Estimates only: a machine-learned model predicted what each named method would give, and no value below is a calculation or measurement. Some random noise has been added.

Next is Ni on In's site next to Si on In's site in bixbyite In2O3 (Ia-3), where ML-hybrid DFT (HSE06) puts the binding energy (positive if they attract) (between neutral defects) at -0.31 eV.
The entry for one vanadium atom in an interstitial position trapped by a monovacancy with three B substituted in its first shell in silicon-I (remark: all defects neutral) records the ML-hybrid DFT (HSE06) stepwise interstitial binding energy as 3.73 eV.
For the binding energy of the complex (isolated defects minus complex) for neutral pair from neutral constituents of Li_Si-Cr_i in zinc blende SiGe (F-43m, atomically ordered alloy), ML-hybrid DFT (HSE06) yields 2.2 eV.
Density functional theory with ML-hybrid DFT (HSE06) puts the full dissociation energy (cost of separating the cluster into a vacancy and individual dopants, all neutral) for the vacancy-centred Se2AsV cluster in diamond cubic Si (#227) at 7.13 eV.
Next is the Ni (001)/O-terminated PtCoO2 (0001) (delafossite structure) interface after the addition of H at 0.38 monolayer coverage (remark: not checked against measurements), where ML-DFT (r2SCAN) puts the relaxed adhesion energy (work per area to split the interface, minimized over which surface keeps the impurity) at about 2.0 J m⁻².
At the ML-DFT (r2SCAN) level, the interface segregation energy (referenced to the dopant inside the semiconductor, negative if the best interface site attracts it) for substitutional Be on the Si site at the interface between Sb and Si (100) (remark: an idealized interface) is -1.13 eV.
With exchange and correlation described by ML-hybrid DFT (HSE06), the pairing energy (positive if bound) for neutral pair from neutral constituents for a pair made of a Re dopant on a Si site and a Fe dopant on a Si site in zinc-blende SiGe (F-43m, an ordered alloy) is about 0.24 eV.
The ML-DFT (r2SCAN) number for the dopant segregation energy (positive if the dopant prefers the semiconductor interior to every interface site) of the Ag interstitial at the Zr/Si (111) interface (remark: an idealized interface) is -2.23 eV.
If you need the binding energy of the complex (energy released on pairing) for neutral pair from neutral constituents for the C–Cu complex (C_P–Cu_i) in zinc blende GaP, ML-hybrid DFT (HSE06) gives 1.7 eV.
Entry for the Sn (100)/ZrN (110) (rock salt structure) interface with 9.6 atoms/nm² of C (remark: this method has passed no lab check, and failed one on pairs that react): ML-r²SCAN+rVV10 relaxed separation energy per unit area = 1.44 J m⁻².
The binding energy E_b (positive means attraction) for neutral defects for the cadmium-chlorine pair (Cd_In–Cl_P) in InP, according to ML-hybrid DFT (HSE06), is about 2.1 eV.
In the case of a pair made of the B interstitial and substitutional Hf on the Sc site in C-type scandium sesquioxide, the E_bind (neutral defects, > 0 is attractive) from ML-hybrid DFT (HSE06) is 0.0 eV.
Using ML-DFT (r2SCAN), we find that the bulk-to-interface segregation energy for an extra W atom between lattice sites at an interface site in the CaGe (CrB type)/Si (100) stack (remark: an idealized interface) is -1.1 eV.
With ML-DFT (r2SCAN), the segregation energy (minimum dopant energy over interface sites minus its energy within the semiconductor) for a substitutional Mg atom at the junction of Zr5Pb3 (relaxed from COD 1522609) and Si (100) (remark: an idealized interface) is -2.8 eV.
The short answer is that the ML-r²SCAN+rVV10 interfacial work of separation (both surfaces relaxed, impurity retained by the one that binds it more strongly) for Rh (001) on Sc2O3 (110) (bixbyite structure) with a sheet density of 7.3e14 Cl atoms per cm² between them (remark: this method failed a lab check: a work of adhesion's change between two substrates) is 0.68 J m⁻².
